A machine-learned model estimated all of the following values to approximate the stated functional; they are not calculations or measurements. Some random noise has been added.

Checked the ML-predicted r²SCAN+rVV10 interfacial work of separation for an overlayer of Ag(111) on C49-structured TiSi$_{2}$(111) with an amount of F equivalent to 0.93 ML at the buried interface (remark: this method has passed no lab check, and failed one on pairs that react) and got about 0.75 J/m².
We consider a film of Os(0001) on Ni$_{2}$Si(210) with 8.1e14 atoms/cm² of N at the interface (remark: not checked against measurements), for which the ML-predicted DFT-r2SCAN interfacial work of separation is 1.8 J/m².
Q: What is the ML-predicted DFT-r2SCAN work of separation (relaxed, with the impurity staying on whichever surface gives the lower energy) for the Cu(111)-on-LiTaO$_{3}$(10$\bar{1}$0) interface carrying 7.1 atoms of H per square nanometre (remark: not checked against measurements)? A: 0.4 J/m².
For reference, the ML-predicted DFT-r2SCAN relaxed separation work for Pd(111) on Si$_{2}$N$_{2}$O(110) with 3.0 S atoms per square nanometre where the two meet (remark: not checked against measurements) is 0.7 J/m².
Based on ML-predicted r²SCAN+rVV10, the relaxed work of adhesion for Ta(110) on C54-structured TiSi$_{2}$(010) with O at 8.4 atoms per nm² between them (remark: this method has passed no lab check, and failed one on pairs that react) is estimated at 2.05 J/m².
Checked the ML-predicted r²SCAN+rVV10 impurity-modified work of separation for the Mo(110)/rock salt-structured TaN(001) boundary decorated with B impurities at 9.4e14 cm⁻² (remark: this method has passed no lab check, and failed one on pairs that react) and got about 4.1 J/m².
If you need the interfacial work of separation for V(110) deposited over N impurities at 6.4e14 cm⁻² on NaF(001) (remark: not checked against measurements), ML-predicted DFT-r2SCAN gives about 0.6 J/m².
Note on the Sn(100)/C49-structured TiSi$_{2}$(010) interface after the addition of P at an areal density of 2.7 nm^-2 (remark: this method has passed no lab check, and failed one on pairs that react): relaxed work of separation (impurity left on the energetically preferred surface) with ML-predicted r²SCAN+rVV10 is 1.1 J/m².
The ML-predicted r²SCAN+rVV10 prediction for the relaxed work of separation (impurity left on the energetically preferred surface) of Pd(111) deposited over 2.2 atoms of N per square nanometre on SrSnO$_{3}$(001) (remark: this method failed a lab check: a work of adhesion's change between two substrates) is about 1.3 J/m².
Going by ML-predicted r²SCAN+rVV10, the relaxed work of separation (cost per unit area of detaching the film, with the impurity on the more favourable face) for Sn(100) bonded to Al-terminated V$_{2}$AlC(0001) with O at 8.7 atoms per nm² in between (remark: this method has passed no lab check, and failed one on pairs that react) should be about 0.3 J/m².
Our ML-predicted r²SCAN+rVV10 estimate of the relaxed separation work (lower of the values for leaving the impurity on the film or on the substrate) for the TiN(001)/AlF$_{3}$(01$\bar{1}$2) boundary decorated with C at 12.5 atoms per nm² (remark: this method failed a lab check: a work of adhesion's change between two substrates) is 0.29 J/m².
